monolayer tungsten disulfide covered by a-Dy0.8Hf0.2O1.6 / ML-r²SCAN with hybrid band edges (remark: a learned potential made the glass; this method failed a lab check; 4f levels left out) / conduction band discontinuity (insulator relative to the semiconductor) 3.0 eV
silicon covered by a-SiO0.44N1.04 / ML-r²SCAN with hybrid band edges (remark: a learned potential made the glass; this method failed a lab check) / conduction band discontinuity (insulator relative to the semiconductor) 2.1 eV
amorphous Ba0.6Sc0.4O1.2 on 4H-SiC / ML-r²SCAN with hybrid band edges (remark: a learned potential made the glass; this method failed a lab check) / conduction band discontinuity (insulator relative to the semiconductor) 0.1 eV
Si3Ge covered by a-Si0.6Sr0.4O1.6 / ML-r²SCAN with hybrid band edges (remark: a learned potential made the glass; this method failed a lab check) / conduction band discontinuity (insulator relative to the semiconductor) 2.4 eV
monolayer molybdenum disulfide covered by a-AlPO4 / ML-r²SCAN with hybrid band edges (remark: a learned potential made the glass; this method failed a lab check) / conduction band discontinuity (insulator relative to the semiconductor) 2.9 eV
4H-SiC covered by a-Zn0.6Dy0.4O0.87N0.22 / ML-r²SCAN with hybrid band edges (remark: a learned potential made the glass; this method failed a lab check; 4f levels left out) / conduction band discontinuity (insulator relative to the semiconductor) -1.2 eV
amorphous Hf0.5Be0.5O1.29N0.14 on 3C-SiC / ML-r²SCAN with hybrid band edges (remark: a learned potential made the glass; this method failed a lab check) / conduction band discontinuity (insulator relative to the semiconductor) 2.6 eV
gallium nitride covered by a-Sc0.9Nb0.1O1.6 / ML-r²SCAN with hybrid band edges (remark: a learned potential made the glass; this method failed a lab check) / conduction band discontinuity (insulator relative to the semiconductor) 1.5 eV
amorphous Nd0.7Si0.3O1.65 on GaN / ML-r²SCAN with hybrid band edges (remark: a learned potential made the glass; this method failed a lab check; 4f levels left out) / conduction band discontinuity (insulator relative to the semiconductor) 2.2 eV
silicon covered by a-Ti0.7Zr0.3O2 / ML-r²SCAN with hybrid band edges (remark: a learned potential made the glass; this method failed a lab check) / conduction band discontinuity (insulator relative to the semiconductor) 0.2 eV
Si3Ge covered by a-ZrTe1.71N0.19 / ML-r²SCAN with hybrid band edges (remark: a learned potential made the glass; this method failed a lab check) / conduction band discontinuity (insulator relative to the semiconductor) 1.1 eV
4H-SiC covered by a-Zn0.6Mg0.4O / ML-r²SCAN with hybrid band edges (remark: a learned potential made the glass; this method failed a lab check) / conduction band discontinuity (insulator relative to the semiconductor) -1.4 eV
monolayer molybdenum disulfide covered by a-As0.8La0.2O2.3 / ML-r²SCAN with hybrid band edges (remark: a learned potential made the glass; this method failed a lab check) / conduction band discontinuity (insulator relative to the semiconductor) 1.2 eV
monolayer tungsten disulfide covered by a-La0.9Hf0.1O1.13N0.28 / ML-r²SCAN with hybrid band edges (remark: a learned potential made the glass; this method failed a lab check) / conduction band discontinuity (insulator relative to the semiconductor) 2.6 eV
monolayer molybdenum disulfide covered by a-Ti0.9Lu0.1O1.95 / ML-r²SCAN with hybrid band edges (remark: a learned potential made the glass; this method failed a lab check) / conduction band discontinuity (insulator relative to the semiconductor) 0.6 eV
germanium covered by a-Al0.8Ga0.2O1.5 / ML-r²SCAN with hybrid band edges (remark: a learned potential made the glass; this method failed a lab check) / conduction band discontinuity (insulator relative to the semiconductor) 2.1 eV